Approximate values from a learned model (not calculations).

[ML-r2SCAN+rVV10] Zn9P2Se6 in Imm2, (101) surface: surface energy = 0.6 J m-2